A fitted model's guesses for real and hypothetical materials (not calculations):

| compound | functional | remark | electron barrier [eV] |
|---|---|---|---|
| monolayer MoSSe (Se side down) on Cd(0001) | ML-r2SCAN+rVV10 with HSE06 band edges | this method failed a lab check | 0.49 |